ML estimates for materials that may not exist (not first-principles results)

1. PtSb on diamond(001): ML-r²SCAN with HSE06 band edges (remark: this method failed a lab check) electron Schottky barrier 4.5 eV
2. interface between Ni3Sn4 and ZnS (001): ML-r²SCAN with HSE06 band edges (remark: this method failed a lab check) electron Schottky barrier 1.5 eV
3. interface between CaAu5 and c-BN (110): ML-r²SCAN with HSE06 band edges (remark: this method failed a lab check) electron Schottky barrier 2.1 eV
4. Pd on 6H-SiC(0001): ML-r²SCAN with HSE06 band edges (remark: this method failed a lab check) electron Schottky barrier 1.5 eV
5. ZrTe3 on 6H-SiC(0001): ML-r²SCAN with HSE06 band edges (remark: this method failed a lab check) electron Schottky barrier 0.6 eV
6. interface between TiSb and Si (110): ML-r²SCAN with HSE06 band edges (remark: this method failed a lab check) electron Schottky barrier 0.3 eV
7. interface between NbCr2 and GaAs (100): ML-r²SCAN with HSE06 band edges (remark: this method failed a lab check) electron Schottky barrier 0.6 eV
8. interface between IrSn and AlGaAs2 (001): ML-r²SCAN with HSE06 band edges (remark: this method failed a lab check) electron Schottky barrier 1.0 eV
9. interface between Zr3Ga2 and InAs (100): ML-r²SCAN with HSE06 band edges (remark: this method failed a lab check) electron Schottky barrier -0.4 eV
10. interface between FeCo2Ga and AlAs (001): ML-r²SCAN with HSE06 band edges (remark: this method failed a lab check) electron Schottky barrier 0.9 eV
11. interface between Be5Au and ZnTe (110): ML-r²SCAN with HSE06 band edges (remark: this method failed a lab check) electron Schottky barrier 0.9 eV
12. interface between Nb6C5 and Ga2AsSb (110): ML-r²SCAN with HSE06 band edges (remark: this method failed a lab check) electron Schottky barrier 0.0 eV